ZrTe₃(001) deposited on PtAl(110)
functional: ML-r²SCAN+rVV10
shortest nearest-neighbor distance across the interface: 2.6 Å

InP(110) deposited on K₃Sb(10-11)
functional: ML-r²SCAN+rVV10
shortest nearest-neighbor distance across the interface: 2.8 Å

CuS(0001) deposited on K₂S(111)
functional: ML-r²SCAN+rVV10
shortest nearest-neighbor distance across the interface: 2.3 Å

Sr₂Nb₅O₉(001) deposited on AgInTe₂(001), lattice match 2
functional: ML-r²SCAN+rVV10
shortest nearest-neighbor distance across the interface: 3.1 Å

HfB₂(10-11) deposited on BaSrTi₂O₆(110) [perovskite (100)]
functional: ML-r²SCAN+rVV10
shortest nearest-neighbor distance across the interface: 1.6 Å

PbF₂(111) deposited on face-centered cubic Ru(111)
functional: ML-r²SCAN+rVV10
shortest nearest-neighbor distance across the interface: 2.2 Å

In(001) deposited on Cu(100), lattice match 2
functional: ML-r²SCAN+rVV10
shortest nearest-neighbor distance across the interface: 2.6 Å

Bi(0001) deposited on Mg₃Nb₆O₁₁(10-10)
functional: ML-r²SCAN+rVV10
shortest nearest-neighbor distance across the interface: 2.7 Å

SnS(100) deposited on PdS₂(001)
functional: ML-r²SCAN+rVV10
shortest nearest-neighbor distance across the interface: 3.3 Å

F-43m SiC(110) on P3221 SiO2(01-11), fit 3
functional: ML-r²SCAN+rVV10
shortest nearest-neighbor distance across the interface: 1.6 Å

PbF₂(110) deposited on Li₂CeP₂(0001)
functional: ML-r²SCAN+rVV10
shortest nearest-neighbor distance across the interface: 1.9 Å

Pd₃Sn(100) deposited on BaZrO₃(100)
functional: ML-r²SCAN+rVV10
shortest nearest-neighbor distance across the interface: 2.3 Å

TiS₃(001) deposited on WO₃(001)
functional: ML-r²SCAN+rVV10
shortest nearest-neighbor distance across the interface: 3.0 Å

Ca₄As₂O(103) deposited on CuGaSe₂(110), lattice match 2
functional: ML-r²SCAN+rVV10
shortest nearest-neighbor distance across the interface: 2.3 Å

Bi₂O₂Te(101) deposited on YN(100)
functional: ML-r²SCAN+rVV10
shortest nearest-neighbor distance across the interface: 2.3 Å

AlP(111)A deposited on As₂Se₃(010), lattice match 2
functional: ML-r²SCAN+rVV10
shortest nearest-neighbor distance across the interface: 2.4 Å